Properties predicted by machine learning for real and hypothetical materials (not calculations):

Task: estimate the ML-r2SCAN+rVV10 shifted to the HSE06 gap result for Cs$_{2}$NaIrI$_{6}$ [R-3].
Answer: refractive index at 589 nm (across c) 2.22

Task: estimate the ML-r2SCAN+rVV10 shifted to the HSE06 gap result for SrCa$_{8}$Bi$_{6}$ [R-3].
Answer: refractive index at 589 nm (across c) 4.04

Q: What does ML-r2SCAN shifted to the HSE06 gap give for AgBiB$_{6}$O$_{9}$ [P-42$_{1}$m]?
A: The refractive index at 589 nm (across c) is 2.00.

Q: What does ML-r2SCAN+U shifted to the HSE06 gap give for TlSr$_{2}$MnO$_{5}$ [P4/mmm]?
A: The refractive index at 589 nm (across c) is 2.25.

Q: What does ML-r2SCAN shifted to the HSE06 gap + spin-orbit coupling give for Li$_{3}$CeAc$_{3}$O$_{8}$ [R-3m]?
A: The refractive index at 589 nm (across c) is 1.91.

Q: What does ML-r2SCAN+rVV10 shifted to the HSE06 gap give for SiCl$_{3}$ [R-3]?
A: The refractive index at 589 nm (across c) is 1.77.

Q: What does ML-r2SCAN shifted to the HSE06 gap give for SrMgCd$_{2}$Sn$_{2}$O$_{8}$ [R-3m]?
A: The refractive index at 589 nm (across c) is 1.98.

Q: What does ML-r2SCAN shifted to the HSE06 gap + spin-orbit coupling give for ThK3ZnBi2 [P63/mmc]?
A: The refractive index at 589 nm (across c) is 3.13.